Machine-learning estimates, not calculations

ML-HSE06 run on HfZrO4 (space group Pc), Ta on the Zr sublattice directly beside Ge at a site normally held by Hf, an ordered alloy finished: binding energy (positive if they attract) (Fermi level at the conduction band's bottom) = -0.53 eV
ML-predicted HSE06 run on bixbyite In2O3 (space group Ia-3), Be_i defect adjacent to the In vacancy finished: defect-pair binding energy for v_In(0) + Be_i(+2) → v_In–Be_i(+2) = 1.49 eV
ML-HSE06 run on wurtzite GaN, beryllium interstitial paired with a sodium atom at an interstitial site finished: binding energy when E_F lies at the conduction band's bottom = -0.13 eV
ML-estimated HSE06 run on bulk 2H-WSe2, Re replacing a W atom next to Re replacing a W atom (remark: shallow levels aren't counted) finished: energy of the +1/0 transition above the valence band top = 0.74 eV
ML-predicted HSE06 run on bixbyite Y2O3, Ti on Y's site next to interstitial Cu (remark: shallow levels aren't counted) finished: position of the +2/+1 level above the VBM = 3.47 eV
ML-HSE06 run on argutite (GeO2), nearest-neighbor pair of Ti in place of one Ge atom and substitutional Cd on the Ge sublattice finished: pair binding energy at total charge +1 = 0.21 eV
ML-r2SCAN run on hcp Co, vacancy-mediated vanadium diffusion on the cobalt sublattice finished: migration barrier = 0.8 eV
ML-HSE06 run on polar orthorhombic HfO2, W_Hf substitutional defect in the first coordination shell of W substituting for Hf (remark: shallow levels aren't counted) finished: energy of the -4/-6 transition below the conduction band bottom = 0.53 eV